ML-r²SCAN predicts that V2CrSi6 (C222) has an average linear thermal expansion coefficient at 300 K of 8 ×10⁻⁶ K⁻¹.
ML-r2SCAN with HSE06's shift gives 62.4SiO2·15.9Al2O3·11.5La2O3·10.2ZnO glass (remark: a learned potential made the glass; this method failed a lab check) a predicted Tauc bandgap E_g of 6.4 eV.
ML-r²SCAN predicts that Tm3Al16Ni3Pt6 (R-3m) has a shear elastic modulus of 80 GPa.
ML-r²SCAN predicts that the largely disordered Al3Ti/amorphous Al2O3 interface, with 7 O/nm² at the interface (remark: a learned potential made the glass; this method failed a lab check) has an effective work function of 3.5 eV.